ML estimates.

When ZrZn$_2$O$_4$ in #91 (temperature: 300) is calculated with ML-r²SCAN, the mean lattice thermal conductivity with one isotope of each element at 300 K by the Boltzmann equation in r2SCAN is 3.9 W/(m K).

When GaAs (100) contacted by Zr$_3$Cu$_4$Si$_2$ is calculated with ML-r²SCAN with HSE06 band edges (remark: this method failed a lab check), the electron barrier is 0.53 eV.

When HgS in I-4 (temperature: 300) is calculated with ML-r²SCAN, the mean lattice thermal conductivity with one isotope of each element at 300 K by the Boltzmann equation in r2SCAN is 0.53 W/(m K).

When oxygen on the fluorine site (O$_\text{F}$) in PtF$_2$ in #14 (growth conditions giving the lowest defect formation energy) is calculated with ML-r²SCAN with HSE06 band edges (remark: further charges may be stable), the formation energy with Fermi level in mid gap is 0.48 eV.

We ran ML-HSE06 on a learned potential's paths on germanium vacancy (v$_\text{Ge}$) diffusion in Sr$_3$Ge$_2$O$_7$ in #14 (ion charge: 1, path: the easiest) and found that its migration barrier is 1.40 eV.

When P$\bar{3}$m1 SrMg$_2$As$_2$ (0001)/R3m SrTiO$_3$ (11$\bar{2}$0) is calculated with ML-r²SCAN+rVV10 with HSE06 band edges, the valence offset (film less substrate) is 3.17 eV.

We ran ML-r²SCAN+rVV10 on HgAgCsSe$_2$ in #67 (remark: without LO-TO splitting) and found that its highest zone-center phonon is 240 cm-1.

We ran ML-HSE06 + spin-orbit coupling on In$_{0.25}$Al$_{0.75}$As$_{0.25}$P$_{0.75}$/Zn$_{0.5}$Hg$_{0.5}$S on GaAs(110) (remark: this method failed a lab check) and found that its electron barrier from the first layer into the second is -0.92 eV.

We ran ML-PBE0 on AlNaO$_2$ in #33 and found that its estimated band gap is 6.53 eV.

When Al$_2$InYO$_6$(010) in #31 (from the bulk band edges) is calculated with ML-r²SCAN, the ionization potential is 7.49 eV.

When a single aluminum impurity atom in Mn in #213 is calculated with ML-r²SCAN, the heat of solution from its element is -0.66 eV.

When Mg$_8$GeSi$_3$O$_{16}$(11$\bar{2}$) in #8 (from the bulk band edges) is calculated with ML-r²SCAN, the ionization potential is 6.76 eV.